Values estimated by a neural network for materials that may not exist (not calculations):

Within ML-r2SCAN, KAcTe₂O₈ (space group P4/nnc) is found to have an ε∞ of 3.30.
Within ML-HSE06+D3, YMg₄ZrSc₅O₁₅ (space group P1) is found to have an ε∞ of 3.66.
Within ML-HSE06, KLi₂VCl₆ (space group R3̄) is found to have an ε∞ of 2.78.
Within ML-r2SCAN, B15SbSe16 (space group I4/mmm) is found to have a clamped-ion permittivity ε∞ computed with the r2SCAN functional of 7.37.
Cs₂PbYbCl₆ (space group Fm3̄m) was studied in ML-r2SCAN, where its clamped-ion permittivity ε∞ computed with the r2SCAN functional equals 3.66.
Within ML-r²SCAN and r²SCAN+rVV10, CaAgScSe₃ (space group P2₁/m) is found to have an ε∞ of 7.79.
Within ML-r2SCAN, KNaSb₂Se₂S₂ (space group P1) is found to have an ε∞ of 6.52.
Na2AuSb (space group Cmcm) was studied in ML-r²SCAN and r²SCAN+rVV10, where its ε∞ equals 14.1.
ytterbium ferrite (YbFeO₃) (space group Pnma) was studied in ML-HSE06, where its ε∞ equals 4.94.
Within ML-r²SCANh, CN (space group P6₃/mmc) is found to have an ε∞ of 3.82.
Within ML-HSE06, Ca₂GeS₄ (space group Pnma) is found to have an ε∞ of 4.16.
Within ML-r2SCAN, GeSi38BC39Sb (space group P1) is found to have a clamped-ion permittivity ε∞ computed with the r2SCAN functional of 7.11.
Within ML-r2SCAN, Mg₄AlCr₆InS₁₆ (space group R3̄m) is found to have a clamped-ion permittivity ε∞ computed with the r2SCAN functional of 6.85.
Within ML-r2SCAN, Li2Sn2TeSe2 (space group R-3m) is found to have an ε∞ of 13.1.
Within ML-HSE06, BaSr₂GaO₄Br (space group I4/mcm) is found to have an ε∞ of 3.51.
MnGe16MoSi6O48 (space group P1) was studied in ML-HSE06, where its ε∞ equals 2.71.
Na₆Pr₂YSc₃Te₁₂ (space group P2) was studied in ML-r²SCAN and r²SCAN+rVV10, where its ε∞ equals 7.28.
Within ML-HSE06, on the structure from r²SCAN, Gd2MgZrO6 (space group P21/m) is found to have an ε∞ of 4.08.
Within ML-HSE06, MgSnTe2 (space group P3m1) is found to have an ε∞ of 9.9.
americium sesquioxide (Am₂O₃) (space group R3̄c) was studied in ML-r²SCANh, where its ε∞ equals 5.30.
Within ML-r2SCAN, bismuth phosphate (BiPO₄) (space group P2₁/c) is found to have a clamped-ion permittivity ε∞ computed with the r2SCAN functional of 4.13.
Ni₃GeO₄ (space group P3̄m1) was studied in ML-HSE06, where its ε∞ equals 5.39.
Within ML-r2SCAN, Mg₄Be₃Zn₉S₁₆ (space group P2/c) is found to have a clamped-ion permittivity ε∞ computed with the r2SCAN functional of 4.87.
Within ML-r²SCAN+U and PBEsol+U, Rb₂KNp₂O₇ (space group P1̄) is found to have an ε∞ of 4.21.